Estimates for ideal, clean interfaces

[surrogate r2SCAN+rVV10] film of rhombohedral MgAl2Se4(0001) on tetragonal CaWO4(101): work of separation = 0.29 J/m²
[surrogate r2SCAN+rVV10] P-3m1 Sb2Te(0001) on Pbcm TlF(100) (remark: this method failed a lab check: work of separation): work of separation = 0.27 J/m²
[surrogate r2SCAN+rVV10] film of hexagonal Cd(0001) on cubic Ta(110): work of separation = 2.72 J/m²
[surrogate r2SCAN+rVV10] film of cubic LaMg2(111) on cubic Rh(100): work of separation = 4.23 J/m²
[surrogate r2SCAN+rVV10] film of tetragonal Mo2N(100) on cubic BaF2(111) (remark: this method failed a lab check: work of separation): work of separation = 0.72 J/m²
[surrogate r2SCAN+rVV10] Ca(001)/Pd2Si(0001) (Fe2P type) (remark: this method has passed no lab check, and failed one on pairs that react): work of separation = 2.45 J/m²
[surrogate r2SCAN+rVV10] film of orthorhombic ScGe2(010) on orthorhombic K2SO4(001) (remark: this method failed a lab check: work of separation): work of separation = 0.52 J/m²
[surrogate r2SCAN+rVV10] film of rhombohedral KYS2(0001) on cubic LiI(100): work of separation = 0.18 J/m²